Surrogate-model predictions

compound; symmetry; system; theory; remark; result
germanium-I; -; iron interstitial paired with a substitutional tellurium impurity (Fe_{i}–Te_{Ge}); ML-HSE06; -; association energy (isolated defects minus complex) for neutral defects 0.17 eV
sphalerite (zinc(II) sulfide); -; chromium interstitial paired with germanium incorporated on the zinc sublattice (Cr_{i}–Ge_{Zn}); ML-HSE06; shallow levels aren't counted; (+2/+3) CTL below the CBM 2.52 eV
wurtzite aluminium nitride; P63mc, #186; manganese interstitial paired with niobium incorporated on the aluminum sublattice (Mn_{i}–Nb_{Al}); ML-estimated HSE06; shallow levels aren't counted; (+1/+2) CTL above the VBM 2.7 eV
carborundum (SiC); P63mc, #186; interstitial titanium diffusion, 4H, q = 0; surrogate r²SCAN; -; migration barrier 2.64 eV